Task: estimate the ML-r2SCAN+rVV10 result for Eu6Hg2P4Au3 (space group I4/mmm).
Answer: average linear thermal expansion coefficient at 300 K 15.1 ppm/K

Q: What does ML-HSE06 give for amorphous Si88Ta7Be5 oxynitride with 14% N (remark: a learned potential made the glass)?
A: The predicted band gap (tail states included) is 4.13 eV.

Q: What does ML-r2SCAN+rVV10 give for glassy WMgON (22.6 at.% W, 10.2 at.% Mg, 45.7 at.% O and 21.5 at.% N) (remark: a learned potential made the glass)?
A: The gravimetric density is 6.57 g cm⁻³.

Task: estimate the ML-HSE06 + SOC result for Ga0.8125In0.1875Sb/InSb0.1875As0.8125, (001) orientation, at the in-plane lattice constant of InAs (remark: this method failed a lab check).
Answer: conduction band step from In0.1875Ga0.8125Sb to InAs0.8125Sb0.1875 -0.79 eV

Q: What does ML-r2SCAN+rVV10 give for the (01-111) surface of As2Te3 (space group R-3m) (from the bulk band edges)?
A: The E_vac − E_VBM is 4.80 eV.

Task: estimate the ML-r2SCAN+rVV10 result for bcc Na(100)/trigonal La2O2Se(01-11) (remark: this method failed a lab check).
Answer: work of separation W_sep 0.38 J/m2

Q: What does ML-r²SCAN give for Er5Hf24 (space group I-43m)?
A: The modulus of rigidity (G) is 48.9 GPa.

Q: What does ML-HSE06 + SOC give for KBiAsPS6 (space group Cmcm)?
A: The effective mass of a hole (m*_h) is 1.64 mₑ.

Q: What does ML-HSEsol give for La2TiVS6 (space group P21/c)?
A: The enthalpy of formation is -1.98 eV/atom.

Task: estimate the ML-HSE06 + SOC result for In0.125Ga0.875As0.8125P0.1875/GaSb, (001) orientation, at the in-plane lattice constant of InP (remark: this method failed a lab check).
Answer: valence band step from GaSb to In0.125Ga0.875As0.8125P0.1875 -0.72 eV

Q: What does ML-RPBE give for the RaLaFeS4 (110) surface (space group I4mm)?
A: The H adsorption energy (RPBE) is 0.08 eV.

Task: estimate the ML-r2SCAN+D3 result for glassy S-Se (26 at.% Se, balance S) (remark: a learned potential made the glass).
Answer: predicted E_g excluding tail states 2.27 eV

Task: estimate the ML-HSE06 + SOC result for InP/Hg0.25Mg0.75S on GaAs(110) (remark: this method failed a lab check).
Answer: valence band step from Hg0.25Mg0.75S to InP 1.48 eV

Task: estimate the ML-r2SCAN+rVV10 with HSE06 band edges result for P63mc MoN(11-20) on P-6m2 GaSe(0001) (remark: this method failed a lab check).
Answer: n-type Schottky barrier 0.31 eV

Q: What does ML-r²SCAN give for La8SiAl2 (space group C2/m)?
A: The bulk modulus K is 37.4 GPa.

Q: What does ML-PBEsol give for La2PdGa2 (space group C2/m)?
A: The bulk resistivity at room temperature is 149 μΩ-cm.

Q: What does ML-r2SCAN+rVV10 give for ML h-BN contacted by Tl(10-10)?
A: The energy per unit area to separate the interface into unrelaxed slabs is 0.26 J/m2.

Task: estimate the ML-r²SCAN result for LaScC2 (space group Pbam).
Answer: modulus of rigidity (G) 60 GPa

Task: estimate the ML-r2SCAN+rVV10 result for amorphous Ge60In13Te27 (remark: a learned potential made the glass).
Answer: E_form 0.05 eV/atom

Task: estimate the ML-r2SCAN with HSE06 band edges result for SiGe(110) with a ScNiSi overlayer (remark: this method failed a lab check).
Answer: n-type Schottky barrier 0.53 eV

Q: What does ML-HSE06 give for the Zn3InGaO6 (010) surface (space group P2_1) (from the bulk band edges)?
A: The E_vac − E_VBM is 7.34 eV.

Q: What does ML-r²SCAN give for V5GeLa3 (space group Cm)?
A: The enthalpy of formation is -0.08 eV/atom.

Q: What does ML-HSE06 give for DyCuAs2 (space group P4/nmm) (remark: 4f levels left out)?
A: The predicted bandgap is 0.00 eV.

Task: estimate the ML-HSE06 result for SrMgTaN3 (space group Cc).
Answer: static relative permittivity 11.6

Q: What does ML-r2SCAN+rVV10 give for ML Sb2Te3 contacted by Rh(111)?
A: The energy per unit area to separate the interface into unrelaxed slabs is 2.00 J/m2.

Q: What does ML-r²SCAN give for TaZr on amorphous Al2O3 (remark: a learned potential made the glass)?
A: The work per unit area to separate the interface without relaxation is 3.48 J/m2.

Q: What does ML-RPBE give for the CsGa2O4 (10-1) surface (space group P2_1/m)?
A: The N adsorption energy (RPBE) is 1.67 eV.

Q: What does ML-r²SCAN give for glassy Sb-Ge-Se-Te (27 at.% Ge, 24 at.% Se and 21 at.% Te, balance Sb) (remark: a learned potential made the glass)?
A: The low-frequency dielectric constant is 31.5.

Q: What does an ML model of the study of adsorption in HSE06+D4 (starting from r2SCAN's structures) give for the LiPdPtSb (103) surface (space group P4/nmm)?
A: The N adsorption energy (HSE06+D4) is 1.25 eV.

Task: estimate the ML-r2SCAN+rVV10 result for Pnma NiGe(001) on P-4m2 AlGaAs2(100) [zincblende (110)] (remark: this method failed a lab check).
Answer: work of separation W_sep 1.39 J/m2

Q: What does ML-r²SCAN give for Cr at infinite dilution in body-centered tetragonal In?
A: The impurity solution energy relative to its pure element is 0.83 eV.